glassy GeO₂-MgO-SiO₂ (37 mol% MgO and 14 mol% SiO₂, balance GeO₂) by ML-r2SCAN+rVV10 (remark: a learned potential made the glass) => mass per unit volume 3.7 g/cm3
Pm-3m Pd3Sn(111) on Fm-3m Au(100), fit 4 by ML-r2SCAN+rVV10 (remark: this method failed a lab check) => work of separation W_sep 2.7 J m-2
rhombohedral YbZr₉Zn₃Pt₄ [R3m, No. 160] by ML-r2SCAN meta-GGA => resistivity ρ at 300 K 165 μΩ-cm
triclinic Rb₂AsCl₃F₂ [P1̄, No. 2] by ML-r2SCAN+rVV10 => valence-band hole effective mass 6 m₀
Nb30TcMoC32 [F-43m] by ML-r2SCAN meta-GGA => plasma frequency 3.5 eV
FeAs₂(010) covered by Co₃O₄(110) by ML-r2SCAN+rVV10 with HSE06 band edges => VBO (Co₃O₄ − FeAs₂) -0.9 eV
1L-phosphorene supported on NbN(100) by ML-r2SCAN+rVV10 with HSE06 band edges (remark: this method failed a lab check) => electron injection barrier 0.2 eV
glassy GeO₂-Y₂O₃-TiO₂ (18.3 mol% Y₂O₃ and 16.6 mol% TiO₂, balance GeO₂) by ML-r2SCAN meta-GGA (remark: a learned potential made the glass) => estimated E_gap (incl. tail states) 3.5 eV
PbZr₀.₇₅Ti₀.₂₅O₃/Sr₀.₅Pb₀.₅SnO₃ heterojunction, coherently strained to (001)-oriented LaScO₃ by an ML model of a dielectric-dependent hybrid + SOC (remark: this method failed a lab check) => CBO (Sr₀.₅Pb₀.₅SnO₃ − PbZr₀.₇₅Ti₀.₂₅O₃) -0.3 eV
Be4AlAsSe4 [R3m] by ML-HSE06 with spin-orbit coupling where it matters, averaged at 300 K, over all directions => average hole effective mass (HSE06) 0.5 m₀
ZnSe/Hg₀.₂₅Cd₀.₁₂₅Mg₀.₆₂₅S heterojunction, coherently strained to (110)-oriented CdSe₀.₈₁₂₅Te₀.₁₈₇₅ by ML-HSE06 + SOC (remark: this method failed a lab check) => VBO (ZnSe − Hg₀.₂₅Cd₀.₁₂₅Mg₀.₆₂₅S) 0.7 eV
MgBe7O8 [P3m1], (0001) surface by an ML model of the study of adsorption in HSE06 (starting from r2SCAN's structures) => CO adsorption energy (HSE06) -0.5 eV
monoclinic Mg(HSeO₃)₂ [P2₁/c, No. 14] by ML-r2SCAN meta-GGA => ε_inf 2.9
orthorhombic Sc₂GeSe₅ [Imm2, No. 44], Sc_Ge center by ML-r2SCAN with HSE06 band edges (remark: further charges may be stable) => (+1/0) charge transition level above the VBM 0.1 eV
monoclinic LiFe₂InGa₂O₈ [P2/m, No. 10] by ML-r2SCAN+U => valence-band hole effective mass 3 m₀
Mo₃Y gate electrode on a-HfO₂, with 4.5 O/nm² at the interface by ML-r2SCAN meta-GGA (remark: a learned potential made the glass) => work per unit area to separate the interface without relaxation 3.5 J m-2
cubic La₃BN [Pm3̄m, No. 221], (100) facet by ML-r2SCAN meta-GGA => surface energy γ 0.6 J m-2
rhombohedral YZr₄Se₈ [R3̄m, No. 166] by ML-r2SCAN meta-GGA => formation enthalpy -1.7 eV per atom
cubic Lu₂V₂O₇ [Fd3̄m, No. 227] by ML-r2SCAN+U+rVV10 => elastic shear modulus 103 GPa
trigonal BaRu₇Se₂S₁₄ [P3̄m1, No. 164] by ML-r2SCAN meta-GGA => electron effective mass m* 1.3 m₀
tetragonal BaBeGe₂N₄ [I4̄, No. 82] by ML-r2SCAN meta-GGA => ε_inf 5.5
cubic RaGeAs₂O₆ [Pa3̄, No. 205], (110) facet by ML-r2SCAN meta-GGA => IP 5.4 eV
cubic Ti₂MnRe [Fm3̄m, No. 225], (331) facet by ML-GGA-PBEsol => surface energy γ 2.9 J m-2
InGaP₂(100) [zincblende (110)] with a NaF(100) overlayer, coincidence cell 2 by ML-r2SCAN+rVV10 (remark: this method failed a lab check) => work of separation W_sep 0.3 J m-2
triclinic Rb₄Th₂(P₂Se₆)₃ [P1̄, No. 2], Cl_Se center by ML-r2SCAN+rVV10 with HSE06 band edges (remark: further charges may be stable) => acceptor ionization energy (0/-1) 1.2 eV
In0.5625Al0.4375As/ZnS0.4375Te0.5625 on InP(001) by ML-HSE06 + SOC (remark: this method failed a lab check) => CBO (ZnS₀.₄₃₇₅Te₀.₅₆₂₅ − In₀.₅₆₂₅Al₀.₄₃₇₅As) 0.5 eV
triclinic Cs₂SrTeWO₆ [P1̄, No. 2] by ML-HSE06 hybrid DFT => estimated VBM–CBM gap 4.0 eV
rhombohedral Ba₆Y₃RhAu₂S₃ [R3, No. 146] by ML-r2SCAN meta-GGA => resistivity ρ at 300 K 140 μΩ-cm
orthorhombic ThTaN₃ [Pmn2₁, No. 31] by ML-r2SCAN+rVV10 => estimated VBM–CBM gap 1.2 eV
Rb2Ra3Ge4B6O19 [P-1] by ML-r2SCAN meta-GGA => valence-band hole effective mass 8 m₀
Fm-3m Pd(100) on P21/c Ag2SiS3(001) by ML-r2SCAN+rVV10 with HSE06 band edges (remark: this method failed a lab check) => electron injection barrier 1.2 eV
orthorhombic MgTa₂NbZn₂N [Cmce, No. 64] by ML-r2SCAN meta-GGA => estimated VBM–CBM gap 0.0 eV